Surrogate-model predictions

We ran ML-estimated HSE06 on the Cu_{Zr}-Be_{i} complex in monoclinic ZrO2 and found that its pairing energy (energy released on pairing) for Cu_{Zr}¹⁺ + Be_{i}²⁺ ⇌ (Cu_{Zr}–Be_{i})³⁺ is 0.35 eV.